ML-HSE06+SOC predicts that the Mg0.375Zn0.625O/In0.3125Al0.6875N heterojunction on a (10−10) AlN substrate (remark: this method failed a lab check) has a conduction band offset of In0.3125Al0.6875N with respect to Mg0.375Zn0.625O of -0.37 eV.
ML-HSE06+SOC gives the In0.5625Al0.4375Sb/indium antimonide heterojunction on a (001) InSb substrate (remark: this method failed a lab check) a conduction band offset of InSb with respect to In0.5625Al0.4375Sb of -0.43 eV.
ML-HSE06+SOC gives the In0.5Ga0.5As0.0625Sb0.9375/ZnS0.25Te0.75 heterojunction on a (001) GaAs substrate (remark: this method failed a lab check) a conduction band offset of ZnS0.25Te0.75 with respect to In0.5Ga0.5As0.0625Sb0.9375 of 0.60 eV.
ML-HSE06+SOC gives In0.5Al0.5As/In0.875Al0.125As0.375P0.625 on InAs(001) (remark: this method failed a lab check) a conduction band offset of In0.875Al0.125As0.375P0.625 with respect to In0.5Al0.5As of -0.19 eV.
ML-HSE06+SOC gives the In0.125Al0.3125Ga0.5625N/In0.0625Al0.3125Ga0.625N heterojunction on a (0001) GaN substrate (remark: this method failed a lab check) a conduction band offset of In0.0625Al0.3125Ga0.625N with respect to In0.125Al0.3125Ga0.5625N of 0.18 eV.
ML-HSE06+SOC gives Al0.6875Ga0.3125P0.625Sb0.375/GaAs0.3125P0.6875 on GaAs(001) (remark: this method failed a lab check) a conduction band offset of GaAs0.3125P0.6875 with respect to Al0.6875Ga0.3125P0.625Sb0.375 of 0.08 eV.
ML-HSE06+SOC gives the Zn0.4375Cd0.5625Se/Al0.625Ga0.375As0.1875Sb0.8125 heterojunction on a (001) In0.375Al0.625Sb substrate (remark: this method failed a lab check) a conduction band offset of Al0.625Ga0.375As0.1875Sb0.8125 with respect to Zn0.4375Cd0.5625Se of 0.82 eV.
ML-HSE06+SOC gives the Al0.875Ga0.125As0.8125Sb0.1875/AlAs0.3125Sb0.6875 heterojunction on a (001) GaAs substrate (remark: this method failed a lab check) a conduction band offset of AlAs0.3125Sb0.6875 with respect to Al0.875Ga0.125As0.8125Sb0.1875 of -0.12 eV.